Estimates, from a fitted model

ML-estimated atomic volume [Å³]:
Cs2ZrMo3O12 18.7
BaZn2F6 [P4_2/mnm] 13.6
CaI2O8 14.1
RbLu(WO4)2 13.3
Sr4Mo6Ba6Cl2O21 15.9
Cs9Cu4O3 36
CsNdSe2 [R-3m] 34
SiAu2 16.7
Tl3Nb6OBr17 27
CsLaSb2O7 15.8
Yb2Mg3Cu2 [Cmmm] 23
Pd4P2K3 24
Pr10Ge8O3 23
C12H4Cl2I2O2S4 16.5
KNaAl2P2O9 13.3
Li3ZnN2O6 10.4